Surrogate-model predictions for possibly hypothetical materials:

ML-r2SCAN predicts that tetragonal Fe4Rh3Ir9 (No. 123) has a resistivity–mean free path product along the best axis of 8.7 ×10⁻¹⁶ Ω m².